Properties predicted by machine learning for materials that may not exist (not first-principles results):

Task: estimate the ML-r²SCAN+rVV10 result for a-Bi0.68Y0.32O1.5 (remark: a learned potential made the glass).
Answer: density 7.4 g cm⁻³

Q: What does ML-r²SCAN+rVV10 give for amorphous Ge38Sc32Sr21Zr9 oxide (remark: a learned potential made the glass)?
A: The density is 4.3 g cm⁻³.

Q: What does ML-r²SCAN give for amorphous Co74B17Y9 (remark: a learned potential made the glass)?
A: The density is 7.7 g cm⁻³.

Task: estimate the ML-r²SCAN+rVV10 result for amorphous La52Si24Zr24 oxide (remark: a learned potential made the glass).
Answer: density 5.3 g cm⁻³

Task: estimate the ML-r²SCAN result for amorphous Y77B11Ti12 (remark: a learned potential made the glass).
Answer: density 4.4 g cm⁻³

Q: What does ML-r²SCAN+rVV10 give for a-Ta0.79Ba0.21O2.185 (remark: a learned potential made the glass)?
A: The density is 7.2 g cm⁻³.

Task: estimate the ML-r²SCAN+rVV10 result for a-Ge33S26Sb26Se15 (remark: a learned potential made the glass).
Answer: density 4.6 g cm⁻³

Q: What does ML-r²SCAN+rVV10 give for a-Ti0.48Ta0.42Al0.1OxNy (N/(N+O) = 0.6) (remark: a learned potential made the glass)?
A: The density is 6.6 g cm⁻³.